Surrogate-model predictions

## 4H-silicon carbide, cobalt–antimony complex (Co(i)–Sb(C))
estimated HSE results
binding energy (positive if they attract) (Sb_C(+1) + Co_i(-1) → Sb_C–Co_i(0)): 0.79 eV

## aluminum nitride (AlN), iron–beryllium complex (Fe(Al)–Be(Al))
ML-predicted HSE results
binding energy (positive if they attract) (between neutral defects): 0.29 eV

## rutile tin dioxide in P4_2/mnm, vacancy–silicon complex (V(Sn)–Si(Sn))
ML-predicted HSE results
binding energy (positive if they attract) (Si_Sn(0) + v_Sn(-1) → Si_Sn–v_Sn(-1)): 1.06 eV

## beta-gallium oxide in C2/m, molybdenum–copper complex (Mo(Ga)–Cu(Ga))
ML-predicted HSE results
binding energy (positive if they attract) (Fermi level at mid-gap): 1.23 eV